Estimated by a model fitted to DFT

{"compound": "V (100) (Im3̄m) on top of YGe (001) (Cmcm)", "method": "estimated r²SCAN+rVV10", "work of separation (WoS) [J m⁻²]": 2.6}
{"compound": "Mo₃Al₂C (110) (P4₁32) on top of Ag₂MoO₄ (110) (Fd3̄m)", "method": "estimated r²SCAN+rVV10", "remark": "this method failed a lab check: work of separation", "work of separation (WoS) [J m⁻²]": 2.52}
{"compound": "I41md TaAs(101) on P63/mmc Ti(10-11)", "method": "estimated r²SCAN+rVV10", "work of separation (WoS) [J m⁻²]": 4.32}
{"compound": "MgB₂ (101̄0) (P6/mmm) on top of Dy (0001) (P6₃/mmc)", "method": "estimated r²SCAN+rVV10", "work of separation (WoS) [J m⁻²]": 4.43}
{"compound": "IrSi (010) (Pnma) on top of Cu₃Au (110) (Pm3̄m)", "method": "estimated r²SCAN+rVV10", "work of separation (WoS) [J m⁻²]": 3.02}
{"compound": "Nb (110) on top of diamond-type C (110)", "method": "estimated r²SCAN+rVV10", "remark": "this method failed its lab check", "interfacial cleavage energy [J m⁻²]": 5.67}
{"compound": "P63/mmc Hf2S(10-12) on I4/mcm TiSb2(101)", "method": "estimated r²SCAN+rVV10", "work of separation (WoS) [J m⁻²]": 2.71}
{"compound": "Pm-3m MgPd(110) on P4/mbm Mo3B2(201)", "method": "estimated r²SCAN+rVV10", "work of separation (WoS) [J m⁻²]": 3.33}
{"compound": "Al (111) (Fm3̄m) on top of Zr₃Al₃C₅ (0001) (P6₃/mmc)", "method": "estimated r²SCAN+rVV10", "work of separation (WoS) [J m⁻²]": 1.98}
{"compound": "Ti₃Ge (101) (I4̄) on top of TaN (101̄0) (P6̄2m)", "method": "estimated r²SCAN+rVV10", "work of separation (WoS) [J m⁻²]": 4.97}
{"compound": "Ti₅Si₃ (101̄1) (P6₃/mcm) on top of K (110) (Im3̄m)", "method": "estimated r²SCAN+rVV10", "work of separation (WoS) [J m⁻²]": 0.92}
{"compound": "ZrB₂ (101̄1) (P6/mmm) on top of BaTiO₃ (010) (Amm2)", "method": "estimated r²SCAN+rVV10", "remark": "this method failed a lab check: work of separation", "work of separation (WoS) [J m⁻²]": 1.64}